# Learned estimates of DFT results for real and hypothetical materials (not calculations)

We ran ML-r2SCAN+U+rVV10 shifted to the HSE06 gap on AgBr6CrTl2 (C2/m) and found that its static electronic birefringence is 0.037.